Compound  Space group  Method  Rms Fermi velocity [×10⁵ m/s]
Ag2BiSnSe4  R3m  ML-DFT (r2SCAN)  4.49